Properties predicted by machine learning for possibly hypothetical materials:

BaTiTl$_{6}$Te$_{2}$O$_{18}$ (space group No. 2)
functional: ML-DFT (r2SCAN)
combined IR intensity of all vibrational modes: 21575 km/mol

BaLa$_{2}$S$_{4}$ (space group No. 227)
functional: ML-DFT (r2SCAN)
combined IR intensity of all vibrational modes: 3155 km/mol

Sr6LaZnAsO15 (space group P-1)
functional: ML-DFT (r2SCAN)
combined IR intensity of all vibrational modes: 12541 km/mol

CuMnGaS$_{3}$ (space group No. 8)
functional: ML-r²SCAN and HSE06
combined IR intensity of all vibrational modes: 1496 km/mol